About these data: all values are estimated by a machine-learned model of the named method and are neither calculated nor measured. Some random noise has been added.

Checked the ML-predicted r2SCAN+rVV10 relaxed work of adhesion for copper(111) in contact with rhodium silicide (001) across an interface containing N at 0.40 monolayer coverage (remark: this method has passed no lab check, and failed one on pairs that react) and got 1.9 J m-2.
The ML-predicted r2SCAN+rVV10 prediction for the relaxed work of separation (cost per unit area of detaching the film, with the impurity on the more favourable face) of antimony trioxide (100) coated with copper(001), with 6.8 B atoms per square nanometre at the boundary (remark: this method failed a lab check: a work of adhesion's change between two substrates) is 1.0 J m-2.
Using ML-predicted DFT-HSE06, we find that the complex binding energy (positive = bound) for neutral defects for Be on Si's site next to Ta on Si's site in diamond cubic Si (Fd-3m) is 1.9 eV.
We consider single-layer molybdenum diselenide with Cl on the Se sublattice sitting right next to a single Cl atom replacing Se, for which the ML-predicted DFT-HSE06 defect-pair binding energy (all species neutral, positive for attraction) is 0.9 eV.
For rhodium(111) on lanthanum phosphate (010) with Cl at a coverage of 1/3 ML where the two meet (remark: not checked against measurements), the ML-predicted DFT-r2SCAN relaxed separation work (lower of the values for leaving the impurity on the film or on the substrate) is about 0.0 J m-2.
The value we adopt for the ML-predicted DFT-HSE06 binding energy (positive if they attract) (between neutral defects) of a pair made of a Cd dopant on a Ge site and an interstitial Li atom in rutile GeO₂ is 3.7 eV.
Going by ML-predicted DFT-r2SCAN, the best-site segregation energy for the O_i defect at an interface site in the Hf2La2O7/silicon(100) stack (remark: an idealized interface; a learned potential made the glass) should be about -1.6 eV.
We consider tungsten(110) bonded to tungsten carbide-type tantalum nitride (10-10) with C at 9.5 atoms per nm² in between (remark: not checked against measurements), for which the ML-predicted DFT-r2SCAN relaxed separation energy per unit area is about 0.9 J m-2.
The short answer is that the ML-predicted DFT-r2SCAN interfacial work of separation (both surfaces relaxed, impurity retained by the one that binds it more strongly) for the bismuth(0001)/tetragonal zirconia-type zirconia(101) stack with a sheet density of 8.1e14 Mn atoms per cm² between the layers (remark: not checked against measurements) is about 0.7 J m-2.
Our ML-predicted DFT-HSE06 estimate of the binding energy of the complex (neutral defects, isolated defects minus complex) for an O interstitial defect neighboring substitutional Ti in diamond-cubic germanium is about 1.8 eV.
For one Mo atom in an interstitial position at the interface that silicon(100) forms with terbium(III) oxide (remark: an idealized interface; a learned potential made the glass), the interface segregation energy (referenced to the dopant inside the semiconductor, negative if the best interface site attracts it) expected from ML-predicted DFT-r2SCAN is -0.7 eV.
ML-predicted DFT-r2SCAN predicts the segregation energy (energy change on moving the dopant from inside the semiconductor to its most stable interface site) for the Cl_i defect located at the silicon(110)/AuSn boundary (remark: an idealized interface) to be -4.8 eV.
As for the aluminum(001)/dimolybdenum carbide (110) junction incorporating 2.5 atoms of Si per square nanometre (remark: not checked against measurements), the relaxed work of adhesion with ML-predicted DFT-r2SCAN comes out at 2.69 J m-2.
As for tetragonal zirconia-type hafnium oxide (101) covered first with C at 4.5 atoms per nm² and then with tantalum(110) (remark: this method failed a lab check: a work of adhesion's change between two substrates), the relaxed separation work (lower of the values for leaving the impurity on the film or on the substrate) with ML-predicted r2SCAN+rVV10 comes out at 1.9 J m-2.
The ML-predicted DFT-HSE06 number for the binding energy for neutral defects (positive if bound) of Bi on O's site next to interstitial H in wurtzite BeO (P63mc) is 4.2 eV.
For a defect pair of a hafnium-for-boron substitution and interstitial chromium in h-BN (No. 194), ML-predicted DFT-HSE06 gives the binding energy E<sub>b</sub> (> 0 is attractive) for neutral pair from neutral constituents as about 1.3 eV.
